Learned estimates of DFT results.

Formula	Theory	Remark	Electron barrier [eV]
Si$_{x}$Zr$_{1-x}$O$_{2}$ (x = 0.8)/4H-SiC interface	ML-r2SCAN with hybrid band edges	a learned potential made the glass; this method failed a lab check	2.38
CdO/ML MoS$_{2}$ interface	ML-r2SCAN with hybrid band edges	a learned potential made the glass; this method failed a lab check	-0.34
Er$_{0.7}$Hf$_{0.3}$O$_{1.65}$/4H-SiC interface	ML-r2SCAN with hybrid band edges	a learned potential made the glass; this method failed a lab check; 4f levels left out	0.25
Nb$_{0.9}$Nd$_{0.1}$O$_{2.45}$/GaN interface	ML-r2SCAN with hybrid band edges	a learned potential made the glass; this method failed a lab check; 4f levels left out	0.90
amorphous Ta0.7Si0.3O1.43N0.61 on 4H-SiC	ML-r2SCAN with hybrid band edges	a learned potential made the glass; this method failed a lab check	0.13
amorphous Sm0.7Si0.3O1.65 on GaN	ML-r2SCAN with hybrid band edges	a learned potential made the glass; this method failed a lab check; 4f levels left out	2.14
Ge$_{0.6}$Mg$_{0.4}$O$_{1.6}$/ML WS$_{2}$ interface	ML-r2SCAN with hybrid band edges	a learned potential made the glass; this method failed a lab check	0.90
amorphous Dy2Pd2O7 on 4H-SiC	ML-r2SCAN with hybrid band edges	a learned potential made the glass; this method failed a lab check; 4f levels left out	-0.45